Within ML-r2SCAN, Ti2HfAu3Ga4 [P-4m2] is found to have a ρ of 11.1 g/cm^3.

Tb$_6$Zr$_6$N$_{11}$ [Cmce, orthorhombic] was studied in ML-r2SCAN, where its ρ equals 8.75 g/cm^3.